Approximate values from a learned model for real and hypothetical materials.

At the ML-r2SCAN+rVV10 level, K2HC15N3Cl16 (R-3m) shows an electron mass (in the ab plane) of 3.4 m_e.
According to ML-DFT (r2SCAN), ScP2Se6 (P1) has a hole polaron mass of 1.99 m_e.
At the ML-DFT (r2SCAN) level, AgCrHfS4 (Imma) shows a magnon bandwidth of 31 meV.
According to ML-r2SCAN + spin-orbit coupling, RaAl(BiO3)F2 (P-62c) has a r2SCAN gap with the coupling of 3.60 eV.
At the ML-DFT (r2SCAN) level, Cu2TiRh (Fm-3m) shows a Poisson ratio of 0.395.
According to ML-DFT (r2SCAN), the (001) surface plane of Tl2Si2SeS3 (C2) (from the bulk band edges) has an electron affinity of 2.97 eV.
According to ML-r2SCAN+rVV10, CaHg3TeS3 (P-3m1) has an estimated least direct gap slope with log volume of -0.97 eV.
At the ML-r2SCAN shifted to the HSE06 gap level, BaSnF6 (P-31c) shows a direct absorption at 589 nm of 0.0 per μm.